Neural-network predictions for materials that may not exist (not first-principles results)

With ML-r2SCAN meta-GGA, we obtain for tetragonal Cu16In5Zn35La16 (space group P4/mmm) an absorption of a small sphere in water (700 to 1350 nm) of 4.01 μm²/μm³.

With ML-r2SCAN meta-GGA, we obtain for monoclinic ordered K0.5Rb1.125Na0.375Zr0.25Ti0.75Se3 (space group C2/m) a vibrational free energy (600 K) of -212 meV/atom.

With ML-r2SCAN meta-GGA, we obtain for orthorhombic PtCa2Ge3 (space group Fmmm) (remark: probably metallic, and in good metals electrons carry most of the heat) a minimum lattice thermal conductivity of 0.682 W/(m K).

Calculations on orthorhombic Bi6Zn4O13 (space group Amm2) with ML-r2SCAN meta-GGA yield a gap slope with pressure of -31 meV/GPa.

With ML-r²SCAN+U, we obtain for monoclinic MnCsP2O7 (space group P21/c) a largest spin moment within a sphere of 3.38 μB.

Calculations on monoclinic Au2Pd8Mg (space group C2/m) with ML-r2SCAN meta-GGA yield an elastic constant (C44) of 66.3 GPa.

With ML-r2SCAN meta-GGA, we obtain for tetragonal Ni12Co3V (space group P4/mmm) an absorption of a small sphere in water (700 to 1350 nm) of 2.81 μm²/μm³.

Calculations on hexagonal Zn3Ag4 (space group P6/mmm) with ML-r2SCAN meta-GGA yield a permittivity at 633 nm (ε2) of 16.6.